These calculated values have been blurred a little, so none is exact

With approximate HSE06, we obtain for an interstitial H atom adjacent to a vacancy on the La sublattice in hexagonal La2O3 (remark: the host may rearrange around v_La–H_i(+1); the host may rearrange around v_La(0)) a binding energy (Fermi level at the host's own trapped hole's level) of 1.11 eV. Calculations on the 1NN complex of one La atom in place of a host Hf atom with a single H interstitial in monoclinic HfO2 with approximate HSE06 yield a complex binding energy for total charge -2 of 0.27 eV. With approximate HSE06, we obtain for Ge on Al's site next to Zn on Al's site in alpha-Al2O3 (remark: some electrons of Ge_Al–Zn_Al(-4) may be the host's own; Ge_Al–Zn_Al(-4) may not be converged; some electrons of Ge_Al(-3) may be the host's own) a complex binding energy with E_F at the conduction band's bottom of -0.9 eV. Calculations on Sn substituting for Si with Sn at a site normally held by Si as its nearest neighbour in α-quartz SiO2 with approximate HSE06 yield a binding energy (positive if they attract) (Fermi level at mid-gap) of -0.41 eV.